All results below come from a machine-learned surrogate that estimates what the named method would give; none is a calculation or measurement. Some random noise has been added.

At the surrogate DFT-r2SCAN level, the segregation energy (energy change on moving the dopant from inside the semiconductor to its most stable interface site) for substitutional zinc on the Si site at the Si(001) face beneath a layer of Ni₃Sn₄ (remark: an idealized interface) is -2.00 eV.
Our surrogate DFT-HSE06 estimate of the binding energy (positive if they attract) (between neutral defects) for Li on Sn's site next to interstitial Pd in rutile SnO2 (P42/mnm) is 6.7 eV.
If you need the interface segregation energy (lowest-energy interface site minus semiconductor bulk site) for niobium at an interstitial site at the buried interface of YSn₃ (relaxed from COD 4343790)-covered SiGe(001) (remark: an idealized interface), surrogate DFT-r2SCAN gives -1.8 eV.
With exchange and correlation described by surrogate DFT-r2SCAN, the segregation energy for nitrogen occupying one Si site located at the Si(001)/Ca₅Ge₃ (relaxed from COD 1525750) boundary (remark: an idealized interface) is -2.9 eV.
The table lists the surrogate DFT-r2SCAN energy of segregation (dopant at the optimal interface site minus dopant in the semiconductor) for the Ta_i defect at the interface of NiGe (MnP type) on SiGe(001) (remark: an idealized interface) as -1.8 eV.
In the surrogate DFT-r2SCAN description of the W(110)-on-MoN(101̄1) interface carrying 7.0 atoms of carbon per square nanometre (remark: not checked against measurements), the interfacial work of separation is 2.88 J/m².
Next is the As_Si–Hfᵢ center in zinc-blende SiGe (alloy in an ordered configuration), where surrogate DFT-HSE06 puts the pairing energy for neutral pair from neutral constituents (positive = bound) at about 0.27 eV.
In this work, the binding energy of the complex (isolated defects minus complex) for neutral defects for a defect pair of an interstitial molybdenum atom and a silicon-on-oxygen substitution in C-type Sc2O3 at the surrogate DFT-HSE06 level is about 4.1 eV.
For carbon on the Si sublattice at the interface of SiGe(001) with an overlayer of Nb₅Si₃ (remark: an idealized interface), the segregation energy per atom (most stable interface position minus a position inside the semiconductor) expected from surrogate DFT-r2SCAN is about -1.5 eV.
Surrogate DFT-HSE06 | hydrogen at an interstitial site attached to a vacant site bordered by three In in substitutional positions in elemental silicon | trap binding energy (last interstitial only, all species neutral, positive if trapped) | 2.3 eV
According to surrogate r²SCAN+rVV10, the interfacial work of separation (both surfaces relaxed, impurity retained by the one that binds it more strongly) for Tl(0001) in contact with V-terminated VB₂(0001) across an interface containing 5.8e14 atoms/cm² of boron (remark: this method has passed no lab check, and failed one on pairs that react) equals 2.0 J/m².
Turning to As on Ca's site next to interstitial S in CaF2 (Fm-3m), the surrogate DFT-HSE06 association energy (neutral defects, > 0 is attractive) amounts to 5.5 eV.
System: an interstitial hydrogen atom placed at the NbPtSi (relaxed from COD 1522281)-on-Si(001) interface (remark: an idealized interface); functional: surrogate DFT-r2SCAN; dopant segregation energy (best interface site relative to the semiconductor interior, negative if the interface is preferred): -0.7 eV.
Our surrogate DFT-r2SCAN estimate of the dopant segregation energy (positive if the dopant prefers the semiconductor interior to every interface site) for an interstitial palladium atom where Nb₃Ge meets Si(001) (remark: an idealized interface) is -1.7 eV.
Evaluating the total binding energy for a vacancy decorated with two S and one Al on adjacent substitutional sites in Si (elemental silicon) (remark: all defects neutral) with surrogate DFT-HSE06 gives 6.7 eV.
The surrogate DFT-HSE06 result for the binding energy Eb (neutral pair from neutral constituents, energy released on pairing) of interstitial Al next to interstitial Ti in diamond cubic Si (Fd-3m) is about 1.1 eV.
For the Mg(0001)/Ti₂N(111) interface after the addition of an amount of zirconium equivalent to 1.00 ML (remark: this method has passed no lab check, and failed one on pairs that react), we find the surrogate r²SCAN+rVV10 work of separation after relaxation to be about 2.0 J/m².
If you need the minimum segregation energy (interface minus semiconductor interior, at the most favourable site) for an interstitial scandium atom in the interfacial region of Cd (hcp)/Si(111) (remark: an idealized interface), surrogate DFT-r2SCAN gives -2.0 eV.
